Estimates from a network trained on simulations

[ML-r²SCAN with HSE06 band edges] Nb2AlC on GaN(10-10) (remark: this method failed a lab check): Φ_Bn = 0.78 eV
[ML-r²SCAN with HSE06 band edges] LaSn3 on AlP(001) (remark: this method failed a lab check): Φ_Bn = 0.50 eV
[ML-r²SCAN with HSE06 band edges] Pd2Ge on Ga2AsP(001) (remark: this method failed a lab check): Φ_Bn = 1.21 eV
[ML-r²SCAN with HSE06 band edges] ErGa2 on Ge(111) (remark: this method failed a lab check; 4f levels left out): Φ_Bn = 0.38 eV
[ML-r²SCAN with HSE06 band edges] Co on AlGaN2(10-10) (remark: this method failed a lab check): Φ_Bn = 2.08 eV
[ML-r²SCAN with HSE06 band edges] HfSi on diamond(110) (remark: this method failed a lab check): Φ_Bn = 4.31 eV
[ML-r²SCAN with HSE06 band edges] YPd3 on AlGaN2(000-1) (remark: this method failed a lab check): Φ_Bn = 2.14 eV
[ML-r²SCAN with HSE06 band edges] ScPd3 on ZnO(0001) (remark: this method failed a lab check): Φ_Bn = -0.61 eV
[ML-r²SCAN with HSE06 band edges] BeCo on Ge(001) (remark: this method failed a lab check): Φ_Bn = 0.57 eV
[ML-r²SCAN with HSE06 band edges] PdSi on H-terminated diamond(111) (remark: this method failed a lab check): Φ_Bn = 4.73 eV
[ML-r²SCAN with HSE06 band edges] ErPt3 on Si(001) (remark: this method failed a lab check; 4f levels left out): Φ_Bn = 0.58 eV
[ML-r²SCAN with HSE06 band edges] Zr5Pb3 on ZnO(000-1) (remark: this method failed a lab check): Φ_Bn = 0.01 eV
[ML-r²SCAN with HSE06 band edges] Pd3Sn on Ge(111) (remark: this method failed a lab check): Φ_Bn = 0.65 eV
[ML-r²SCAN with HSE06 band edges] NbN on GaN(0001) (remark: this method failed a lab check): Φ_Bn = 0.96 eV
[ML-r²SCAN with HSE06 band edges] Ta2Si on In2AsP(001) (remark: this method failed a lab check): Φ_Bn = -0.01 eV
[ML-r²SCAN with HSE06 band edges] PtIn2 on AlP(001) (remark: this method failed a lab check): Φ_Bn = 0.91 eV
[ML-r²SCAN with HSE06 band edges] ScZn on Si(111) (remark: this method failed a lab check): Φ_Bn = 0.18 eV
[ML-r²SCAN with HSE06 band edges] Fe on ZnO(000-1) (remark: this method failed a lab check): Φ_Bn = -0.09 eV
[ML-r²SCAN with HSE06 band edges] MgGa2 on α-Ga2O3(0001) (remark: this method failed a lab check): Φ_Bn = 0.13 eV
[ML-r²SCAN with HSE06 band edges] Y2Au on InGaAs2(001) (remark: this method failed a lab check): Φ_Bn = -0.41 eV
[ML-r²SCAN with HSE06 band edges] ScRu on AlP(001) (remark: this method failed a lab check): Φ_Bn = 0.41 eV
[ML-r²SCAN with HSE06 band edges] WIr3 on AlGaN2(000-1) (remark: this method failed a lab check): Φ_Bn = 2.11 eV
[ML-r²SCAN with HSE06 band edges] ScAl3 on AlN(000-1) (remark: this method failed a lab check): Φ_Bn = 1.94 eV
[ML-r²SCAN with HSE06 band edges] MgEr on AlN(000-1) (remark: this method failed a lab check; 4f levels left out): Φ_Bn = 1.74 eV
[ML-r²SCAN with HSE06 band edges] HfSi2 on F-terminated diamond(111) (remark: this method failed a lab check): Φ_Bn = 0.42 eV
[ML-r²SCAN with HSE06 band edges] Y2C on diamond(111) (remark: this method failed a lab check): Φ_Bn = 4.06 eV
[ML-r²SCAN with HSE06 band edges] NbCr2 on ZnO(000-1) (remark: this method failed a lab check): Φ_Bn = 0.25 eV
[ML-r²SCAN with HSE06 band edges] NiP on AlN(000-1) (remark: this method failed a lab check): Φ_Bn = 2.12 eV
[ML-r²SCAN with HSE06 band edges] HfAl3 on c-BN(001) (remark: this method failed a lab check): Φ_Bn = 2.84 eV
[ML-r²SCAN with HSE06 band edges] ZrOs2 on AlN(10-10) (remark: this method failed a lab check): Φ_Bn = 2.73 eV
[ML-r²SCAN with HSE06 band edges] YIr2 on ZnSe(110) (remark: this method failed a lab check): Φ_Bn = 0.64 eV
[ML-r²SCAN with HSE06 band edges] ScB2 on Si(110), with P segregation (remark: this method failed a lab check): Φ_Bn = 0.41 eV